{"compound": "Al7InSn8Te7Se", "space_group": "R-3m", "method": "ML-HSE06 with spin-orbit coupling where it matters, over all directions", "average electron effective mass [m₀]": 0.3}
{"compound": "BaNb2O6", "space_group": "Pbcn", "method": "ML-r²SCAN", "average electron effective mass [m₀]": 5}
{"compound": "C6H18Cl4CoN2", "space_group": "P-1", "method": "ML-r2SCAN+rVV10", "average electron effective mass [m₀]": 39}
{"compound": "Sr4Ca4Mn7TiO24", "space_group": "Cm", "method": "ML-r2SCAN+U", "average electron effective mass [m₀]": 0.5}
{"compound": "NaPbBrF2", "space_group": "P4mm", "method": "ML-r²SCAN", "average electron effective mass [m₀]": 0.5}
{"compound": "Cs2AgI7", "space_group": "Cc", "method": "ML-r2SCAN+rVV10", "average electron effective mass [m₀]": 0.6}
{"compound": "CsAgCuVTe4", "space_group": "Pna2_1", "method": "ML-r2SCAN+rVV10", "average electron effective mass [m₀]": 4}
{"compound": "Dy3CdO2(BH4)2Cl3F2", "space_group": "P3", "method": "ML-r2SCAN+rVV10, without spin-orbit coupling, over all directions", "average electron effective mass [m₀]": 0.7}
{"compound": "CaThGe2O7", "space_group": "Pc", "method": "ML-r²SCAN", "average electron effective mass [m₀]": 0.5}
{"compound": "Sr3Cu2Ag4PtF18", "space_group": "P2", "method": "ML-r²SCAN", "average electron effective mass [m₀]": 25}
{"compound": "CaZrV2O7", "space_group": "C2", "method": "ML-r2SCAN+U", "average electron effective mass [m₀]": 3}
{"compound": "CsRbPtH2", "space_group": "R3m", "method": "ML-r2SCAN+rVV10", "average electron effective mass [m₀]": 0.7}
{"compound": "K2CuPtF6", "space_group": "Pna2_1", "method": "ML-r2SCAN+U", "average electron effective mass [m₀]": 11}
{"compound": "NaErCuSiAs2O10", "space_group": "I-4", "method": "ML-r²SCAN", "average electron effective mass [m₀]": 16}
{"compound": "Mg3CoFeS5", "space_group": "P1", "method": "ML-r²SCAN", "average electron effective mass [m₀]": 8}
{"compound": "Bi2(O2)F6", "space_group": "P2_1/c", "method": "ML-r²SCAN", "average electron effective mass [m₀]": 3}